These calculated values have been blurred a little, so none is exact

Within approximate hybrid DFT (HSE06), C_{O} in m-HfO₂ is found to have a transition level above valence band (+4/+3) of 2.61 eV.
The (Oᵢ–Hf_{Al}) defect complex in corundum (Al₂O₃) was studied in approximate hybrid DFT (HSE06), where its binding energy (positive if they attract) (Hf_Al(+1) + O_i(-2) → Hf_Al–O_i(-1)) equals 2.54 eV.